Approximate values from a learned model for known or invented materials (not simulated directly).

[ML-DFT-r2SCAN] amorphous silicon strontium tantalum oxynitride (Si0.46Sr0.41Ta0.13O1.245N0.273) (remark: a learned potential made the glass): formation energy = -2.8 eV/atom
[ML-DFT-r2SCAN] amorphous Mg67Ta17Al16 oxynitride with 19% N (remark: a learned potential made the glass): formation energy = -2.5 eV/atom
[ML-DFT-r2SCAN] amorphous Sr72Ge28 oxynitride with 20% N (remark: a learned potential made the glass): formation energy = -2.4 eV/atom
[ML-DFT-r2SCAN] a-Si0.59Ta0.33Ti0.08Ox (remark: a learned potential made the glass): formation energy = -2.9 eV/atom
[ML-DFT-r2SCAN] a-La0.62Si0.34Ti0.04Ox (remark: a learned potential made the glass): formation energy = -3.5 eV/atom
[ML-DFT-r2SCAN] amorphous silicon tantalum lanthanum oxynitride (Si0.46Ta0.4La0.14O1.576N0.37) (remark: a learned potential made the glass): formation energy = -2.6 eV/atom
[ML-DFT-r2SCAN] amorphous La50Si44Al6 oxynitride with 40% N (remark: a learned potential made the glass): formation energy = -2.6 eV/atom
[ML-r²SCAN+D3] amorphous Sb26Si17As10Se27S20 (remark: a learned potential made the glass): formation energy = -0.3 eV/atom
[ML-r²SCAN+D3] amorphous Si20Sb8Ga51Te21 (remark: a learned potential made the glass): formation energy = -0.2 eV/atom
[ML-DFT-r2SCAN] amorphous silicon aluminum tantalum oxynitride (Si0.37Al0.37Ta0.26O1.391N0.37) (remark: a learned potential made the glass): formation energy = -2.5 eV/atom
[ML-r²SCAN+D3] a-Te0.49Si0.38S0.13 (remark: a learned potential made the glass): formation energy = -0.1 eV/atom
[ML-r²SCAN+D3] a-Se0.37As0.21Sc0.18Ge0.15Te0.09 (remark: a learned potential made the glass): formation energy = -0.5 eV/atom
[ML-r²SCAN+D3] a-S0.66As0.22Ga0.12 (remark: a learned potential made the glass): formation energy = -0.2 eV/atom
[ML-r²SCAN+D3] a-Te0.86Se0.14 (remark: a learned potential made the glass): formation energy = 0.1 eV/atom
[ML-DFT-r2SCAN] a-Al0.56Si0.34La0.1Ox (remark: a learned potential made the glass): formation energy = -3.1 eV/atom
[ML-r²SCAN+D3] a-Ga0.32As0.31Te0.29S0.08 (remark: a learned potential made the glass): formation energy = -0.2 eV/atom
[ML-r²SCAN+D3] amorphous Ge8Ra39Ga10S43 (remark: a learned potential made the glass): formation energy = -1.5 eV/atom
[ML-DFT-r2SCAN] a-GaLaOx (Ga:La = 85:15) (remark: a learned potential made the glass): formation energy = -2.5 eV/atom
[ML-DFT-r2SCAN] a-Si0.54Mg0.46Ox (remark: a learned potential made the glass): formation energy = -2.9 eV/atom
[ML-r²SCAN+D3] a-Te0.5S0.36Sb0.14 (remark: a learned potential made the glass): formation energy = 0.0 eV/atom
[ML-r²SCAN+D3] a-Te0.72As0.2S0.08 (remark: a learned potential made the glass): formation energy = 0.1 eV/atom
[ML-DFT-r2SCAN] amorphous aluminum magnesium oxynitride (Al0.92Mg0.08O0.991N0.313) (remark: a learned potential made the glass): formation energy = -2.6 eV/atom
[ML-DFT-r2SCAN] a-Si0.5Mg0.37Ti0.13Ox (remark: a learned potential made the glass): formation energy = -3.0 eV/atom
[ML-r²SCAN+D3] a-Ge0.37Se0.29Te0.29As0.05 (remark: a learned potential made the glass): formation energy = 0.0 eV/atom